ML estimates for known or invented materials (not calculations)

According to ML-HSE, monoclinic BaSnBO4F (P21/c, No. 14) has an estimated VBM–CBM gap of 5.07 eV.

According to ML-r²SCAN, the (211) surface of cubic NaSr4B3N6 (Im-3m, No. 229) has an E_vac − E_VBM of 2.74 eV.

According to ML-r2SCAN+rVV10 with HSE06 band edges, AgCd2GaS4(010) deposited on Si(110), coincidence cell 2 has a VBO (film − the substrate) of -1.22 eV.

At the ML-r2SCAN+rVV10 with HSE06 band edges level, the point defect Se_Br in tetragonal WOBr4 (tungsten oxytetrabromide) (I4, No. 79) (remark: further charges may be stable) shows an acceptor level (−/0) above Ev of 1.24 eV.